Surrogate-model predictions

According to ML-predicted HSE06 hybrid DFT, a pair made of rhenium on the zinc site and arsenic on the gallium site in indium gallium zinc oxide (space group P2/m, no. 10) (ordered alloy structure) has a pair binding energy for (As$_\text{Ga}$-Re$_\text{Zn}$)$^{••}$ from As$_\text{Ga}^{•}$ + Re$_\text{Zn}^{•}$ (positive means attraction) of 0.15 eV.